Estimates from a network trained on simulations for materials that may not exist:

When trigonal NaLiCN$_{2}$ (P31c, no. 159) is calculated with ML-r²SCAN, the vib. free energy (1000 K) is -168 meV atom⁻¹. When trigonal Y$_{3}$SBr$_{7}$ (P3m1, no. 156) is calculated with ML-r2SCAN+rVV10, the vib. free energy (1000 K) is -479 meV atom⁻¹. We ran ML-r²SCAN on tetragonal V$_{4}$Co$_{5}$Bi$_{5}$ (I$\bar{4}$, no. 82) and found that its vib. free energy (1000 K) is -381 meV atom⁻¹. We ran ML-r2SCAN+U on trigonal GdY$_{3}$In$_{4}$Te$_{4}$O$_{24}$ (P$\bar{3}$1c, no. 163) and found that its vib. free energy (1000 K) is -211 meV atom⁻¹. We ran ML-r2SCAN+rVV10 on orthorhombic Cd$_{2}$MnSe$_{3}$ (Imm2, no. 44) and found that its vib. free energy (1000 K) is -477 meV atom⁻¹. When Pb4Mn(CrO4)2(OH)6 (P-1) is calculated with ML-r²SCAN, the vib. free energy (1000 K) is -168 meV atom⁻¹. When orthorhombic AgCd$_{2}$AlS$_{4}$ (Pmn2$_{1}$, no. 31) is calculated with ML-r²SCAN, the vib. free energy (1000 K) is -391 meV atom⁻¹. We ran ML-r²SCAN on triclinic Sr$_{4}$Zr$_{3}$SnO$_{12}$ (P1, no. 1) and found that its vib. free energy (1000 K) is -260 meV atom⁻¹. When Ca2MoWO6 (P21/c) is calculated with ML-r2SCAN+U, the vib. free energy (1000 K) is -226 meV atom⁻¹. When hexagonal Sr$_{2}$CaBe$_{6}$Sb$_{3}$N$_{3}$ (P6$_{3}$/mmc, no. 194) is calculated with ML-r²SCAN, the vib. free energy (1000 K) is -232 meV atom⁻¹. When orthorhombic MgCr$_{7}$(SO$_{4}$)$_{12}$ (Imm2, no. 44) is calculated with ML-r2SCAN+U, the vib. free energy (1000 K) is -145 meV atom⁻¹. We ran ML-r²SCAN on cubic Mg$_{4}$La$_{6}$O$_{12}$S (I$\bar{4}$3m, no. 217) and found that its vib. free energy (1000 K) is -268 meV atom⁻¹. We ran ML-r2SCAN+rVV10 on rhombohedral Cs$_{3}$SbSe$_{4}$ (R3c, no. 161) and found that its vib. free energy (1000 K) is -573 meV atom⁻¹. When Ca2AuN (Cmcm) is calculated with ML-r²SCAN, the vib. free energy (1000 K) is -383 meV atom⁻¹. We ran ML-r²SCAN on Dy2Pu2O7 (Fd-3m) and found that its vib. free energy (1000 K) is -279 meV atom⁻¹. We ran ML-r²SCAN on orthorhombic Cs$_{2}$CrNi$_{14}$O$_{20}$ (I222, no. 23) and found that its vib. free energy (1000 K) is -216 meV atom⁻¹. When tetragonal SnZnTe$_{2}$ (I$\bar{4}$2d, no. 122) is calculated with ML-r2SCAN+rVV10, the vib. free energy (1000 K) is -534 meV atom⁻¹. When SnMo2Se3S3O (F-43m) is calculated with ML-r2SCAN+rVV10, the vib. free energy (1000 K) is -334 meV atom⁻¹. We ran ML-r²SCAN on tetragonal Ni$_{6}$SnTeSe (I4mm, no. 107) and found that its vib. free energy (1000 K) is -388 meV atom⁻¹. We ran ML-r²SCAN on Pr3Sc5O12 (Ia-3d) and found that its vib. free energy (1000 K) is -227 meV atom⁻¹. When hexagonal Dy$_{6}$TeS$_{2}$O$_{6}$ (P6$_{3}$/mmc, no. 194) is calculated with ML-r²SCAN, the vib. free energy (1000 K) is -306 meV atom⁻¹. When tetragonal Mg(BH$_{4}$)$_{2}$ (magnesium borohydride) (P4$_{2}$/m, no. 84) is calculated with ML-r²SCAN, the vib. free energy (1000 K) is 44 meV atom⁻¹. We ran ML-r2SCAN+rVV10 on monoclinic SbLaO$_{3}$ (Cc, no. 9) and found that its vib. free energy (1000 K) is -301 meV atom⁻¹. When triclinic Ra$_{2}$UO$_{2}$(PO$_{4}$)$_{2}$ (P$\bar{1}$, no. 2) is calculated with ML-r²SCAN, the vib. free energy (1000 K) is -241 meV atom⁻¹. When Ho(WS3)Cl (Pnma) is calculated with ML-r²SCAN, the vib. free energy (1000 K) is -348 meV atom⁻¹. When orthorhombic Y$_{5}$Ir$_{4}$Sn (Pmm2, no. 25) is calculated with ML-r²SCAN, the vib. free energy (1000 K) is -481 meV atom⁻¹. We ran ML-r2SCAN+rVV10 on BaMgCuTe2O (Cmcm) and found that its vib. free energy (1000 K) is -435 meV atom⁻¹. When Al8ZnCd3Se2S14 (P21/c) is calculated with ML-r²SCAN, the vib. free energy (1000 K) is -322 meV atom⁻¹. When cubic Ru$_{2}$IrGa (Fm$\bar{3}$m, no. 225) is calculated with ML-r²SCAN, the vib. free energy (1000 K) is -378 meV atom⁻¹. We ran ML-r²SCAN on triclinic Rb$_{2}$UWSb$_{2}$O$_{12}$ (P$\bar{1}$, no. 2) and found that its vib. free energy (1000 K) is -261 meV atom⁻¹. When cubic Mg$_{4}$B$_{6}$Se$_{12}$S (I$\bar{4}$3m, no. 217) is calculated with ML-r²SCAN, the vib. free energy (1000 K) is -293 meV atom⁻¹. We ran ML-r²SCAN on NiAu2S4 (I41/a) and found that its vib. free energy (1000 K) is -347 meV atom⁻¹.